Properties predicted by machine learning for real and hypothetical materials (not first-principles results).

crystal, space group, case, method, remark, ionization potential (IP) [eV]
ScGaNd2O6, P2_1/c, (11-2) face, ML-r²SCAN, 4f levels left out, 6.29
Sb2Ge2O7, Fd-3m, (100) face, ML-r2SCAN+U, -, 5.80
AlGaMgF6, P312, (2-1-13) face, ML-r²SCAN, -, 7.06
GaInLa2CF6, Cmc2_1, (011) face, ML-r2SCAN+rVV10, -, 4.61
Al2OTe2, P4/nmm, (100) face, ML-r2SCAN+rVV10, -, 5.09
SrGeF6, R-3m, (11-20) surface, ML-r2SCAN+rVV10, -, 9.73
ZnTaAsO6, P2/m, (10-1) surface, ML-r²SCAN, -, 7.68
Zn4Sn3O10, Pbca, (100) surface, ML-r²SCAN, -, 6.50
InAlO3, P63/mmc, (20-21) surface, ML-r²SCAN, -, 6.00
MoO3 (molybdenum(VI) oxide), P2_1, (100) face, ML-r²SCAN, -, 8.45
CaHfB2O6, R-3, (01-12) face, ML-r²SCAN, -, 7.75
Fe3VTlGdO10, Cmcm, (011) face, ML-r2SCAN+rVV10, -, 6.28